Machine-learning estimates, not calculations

At the ML-r2SCAN+rVV10 level, triiron aluminide (100) (Fm3̄m) on a lanthanum indate (100) (Pnma) substrate (remark: this method failed a lab check: work of separation) shows an ideal work of separation (W_sep) of 2.38 J/m2. At the ML-r2SCAN+rVV10 level, cobalt(0001) (P6₃/mmc) on a cesium hexachlorostannate (111) (Fm3̄m) substrate (remark: this method failed a lab check: work of separation) shows an ideal work of separation (W_sep) of 0.83 J/m2. According to ML-r2SCAN+rVV10, F-43m GaAs(110) on P4/nmm BaHfN2(001) has an ideal work of separation (W_sep) of 0.5 J/m2. At the ML-r2SCAN+rVV10 level, hafnium digermanide (001) (Cmcm) on a hafnium monosilicide (110) (Pnma) substrate shows an ideal work of separation (W_sep) of 2.28 J/m2. At the ML-r2SCAN+rVV10 level, iridium(111) (Fm3̄m) on a carbon(110) (Fd3̄m) substrate (remark: this method failed a lab check: work of separation) shows an ideal work of separation (W_sep) of 4.84 J/m2. At the ML-r2SCAN+rVV10 level, vanadium monoboride (111) (Cmcm) on a dicobalt boride (211) (I4/mcm) substrate shows an ideal work of separation (W_sep) of 5.53 J/m2. At the ML-r2SCAN+rVV10 level, titanium(101̄0) (P6₃/mmc) on a Ni₃Sn₄(100) (C2/m) substrate shows an ideal work of separation (W_sep) of 3.88 J/m2. According to ML-r2SCAN+rVV10, thallium(101̄0) (P6₃/mmc) on a Ca₃SiO(110) (Pnma) substrate (remark: this method failed a lab check: work of separation) has an ideal work of separation (W_sep) of 0.93 J/m2. According to ML-r2SCAN+rVV10, Li(110) on B-ended ReB2(0001) (rhenium diboride structure) (remark: this method has passed no lab check, and failed one on pairs that react) has a separation work of 2.76 J/m2. According to ML-r2SCAN+rVV10, ruthenium(101̄1) (P6₃/mmc) on an Ag₃Sn(021) (Pmmn) substrate has an ideal work of separation (W_sep) of 3.1 J/m2. According to ML-r2SCAN+rVV10, scandium monosulfide (100) (Fm3̄m) on a rubidium tetrafluoroaluminate (001) (P4/mbm) substrate (remark: this method failed a lab check: work of separation) has an ideal work of separation (W_sep) of 0.11 J/m2. At the ML-r2SCAN+rVV10 level, Imma BaAg2(011) on C2/m HgCdO2(11-1) (remark: this method failed a lab check: work of separation) shows an ideal work of separation (W_sep) of 1.2 J/m2. According to ML-r2SCAN+rVV10, ceria(111) (Fm3̄m) on a Sr₄As₂O(101) (I4/mmm) substrate has an ideal work of separation (W_sep) of 0.81 J/m2. According to ML-r2SCAN+rVV10, copper aluminum oxide (011̄2) (R3̄m) on a xenon tetrafluoride (102̄) (P2₁/c) substrate has an ideal work of separation (W_sep) of 1.47 J/m2. At the ML-r2SCAN+rVV10 level, carbon(100) (Fd3̄m) on a silver gallium selenide (101) (I4̄2d) substrate shows an ideal work of separation (W_sep) of 1.71 J/m2. At the ML-r2SCAN+rVV10 level, CaAg(111) (Cmcm) on a nickel monoboride (010) (Cmcm) substrate shows an ideal work of separation (W_sep) of 2.3 J/m2. According to ML-r2SCAN+rVV10, dysprosium dihydride (111) (Fm3̄m) on a Zr₂Ni(101) (I4/mcm) substrate has an ideal work of separation (W_sep) of 2.06 J/m2. At the ML-r2SCAN+rVV10 level, P-3m1 PtSe2(0001) on P63mc GaN(10-10) (remark: this method failed a lab check: work of separation) shows an ideal work of separation (W_sep) of 0.53 J/m2. At the ML-r2SCAN+rVV10 level, vanadium diboride (101̄2) (P6/mmm) on a strontium sulfide (100) (Fm3̄m) substrate (remark: this method failed a lab check: work of separation) shows an ideal work of separation (W_sep) of 1.39 J/m2. According to ML-r2SCAN+rVV10, tantalum(111) (Im3̄m) on a distrontium germanide (010) (Pnma) substrate (remark: this method failed a lab check: work of separation) has an ideal work of separation (W_sep) of 2.41 J/m2. At the ML-r2SCAN+rVV10 level, Ba₄As₂O(001) (I4/mmm) on an yttrium disilicate (110) (C2/m) substrate shows an ideal work of separation (W_sep) of 0.85 J/m2. At the ML-r2SCAN+rVV10 level, SrTl(110) (Pm3̄m) on a silver(100) (Fm3̄m) substrate shows an ideal work of separation (W_sep) of 1.71 J/m2. At the ML-r2SCAN+rVV10 level, dimolybdenum nitride (101) (I4₁/amd) on a potassium chloride (100) (Fm3̄m) substrate (remark: this method failed a lab check: work of separation) shows an ideal work of separation (W_sep) of 0.79 J/m2. According to ML-r2SCAN+rVV10, rhodium monotelluride (101̄1) (P6₃/mmc) on an iridium(111) (Fm3̄m) substrate has an ideal work of separation (W_sep) of 2.27 J/m2. At the ML-r2SCAN+rVV10 level, magnesium(0001) (P6₃/mmc) on a BaMg₂Bi₂(0001) (P3̄m1) substrate (remark: this method failed a lab check: work of separation) shows an ideal work of separation (W_sep) of 0.74 J/m2. According to ML-r2SCAN+rVV10, vanadium monoboride (010) (Cmcm) on a Nb₃Te(110) (Pm3̄n) substrate has an ideal work of separation (W_sep) of 5.31 J/m2. At the ML-r2SCAN+rVV10 level, Nb₂B₃(111) (Cmcm) on a gold(110) (Fm3̄m) substrate shows an ideal work of separation (W_sep) of 2.99 J/m2. According to ML-r2SCAN+rVV10, niobium nitride (001) (rock salt type) with a tungsten(110) overlayer (remark: this method has passed no lab check, and failed one on pairs that react) has a separation work of 3.45 J/m2. At the ML-r2SCAN+rVV10 level, CaAg(111) (Cmcm) on a SmRh(100) (Pm3̄m) substrate shows an ideal work of separation (W_sep) of 2.47 J/m2. At the ML-r2SCAN+rVV10 level, ruthenium aluminide (111) (Pm3̄m) on a titanium(III) oxide (0001) (R3̄c) substrate shows an ideal work of separation (W_sep) of 3.16 J/m2. At the ML-r2SCAN+rVV10 level, PtSn(101̄0) (P6₃/mmc) on a zinc germanium arsenide (101) (I4̄2d) substrate (remark: this method failed a lab check: work of separation) shows an ideal work of separation (W_sep) of 1.13 J/m2. According to ML-r2SCAN+rVV10, R-3c Ga2O3(0001) on I4/mmm Sr4P2O(101) has an ideal work of separation (W_sep) of 2.08 J/m2.